{"formula": "Th4Sn8H24Pt3O34", "sg": "Pbcn", "xc": "ML-r2SCAN meta-GGA", "bulk modulus B [GPa]": 56}